Estimates, from a fitted model

Columns: ML-estimated polycrystalline Young's modulus [GPa]; ML-estimated Debye temperature [K]; ML-estimated point of fusion [kelvins]
Ti0.74W0.26C 512, 799, 3214
Tb₂Cr₂Ge₃ 140, 299, 1606
ZrNiO 220, 448, 1940
Ti₀.₉In₀.₁ 130, 372, 1671
Ni₀.₇Ir₀.₃ 280, 401, 1730
HfS₄Ti 65, 265, 1467
Si₀.₉₆Ge₀.₀₄ 150, 598, 1538
Ti5Ni6 120, 325, 1387
TaPCr₂O₈ 220, 555, 1967
Ga20Cr2Ni 110, 303, 703
V₀.₀₈₄Ta₀.₄₃Nb₀.₁₂₆Ti₀.₃₆C 505, 670, 3067
TaGa2 190, 328, 1503
Fe5Si6 300, 671, 1573
Cs₂PdSi₂ 27, 157, 985
Ti0.57Cr0.43B2 [P6/mmm] 549, 1084, 2809
Ba₅Nb₂I₂O₉ 62, 230, 1819
HfTaNbIrC4 360, 464, 2616
N₃Zn₃C 100, 368, 1164
Ti₀.₇₉Ta₀.₂₁C 490, 780, 3383
Ta0.49Fe0.51 260, 349, 2037
Al₀.₅₆Si₀.₂₄Zr₆.₃₂Pd₀.₈₈ 110, 262, 1580